{"formula": "amorphous Fe72B23P5", "xc": "ML-r²SCAN", "remark": "a learned potential made the glass", "density [g/cm³]": 7.13}
{"formula": "tetragonal Bi2Zr3P2S9", "sg": "I4/mmm", "xc": "ML-r2SCAN+rVV10", "plasma frequency [eV]": 2.88}